Estimates for ideal, clean interfaces

estimated r2SCAN+rVV10 gives cubic TiRu(110)/bcc V(110) an ideal work of separation (W_sep) of 6.03 J m⁻². estimated r2SCAN+rVV10 predicts that orthorhombic CrB(111)/rhombohedral RbTbSe2(10-11) (remark: this method failed a lab check: work of separation) has an ideal work of separation (W_sep) of 0.85 J m⁻².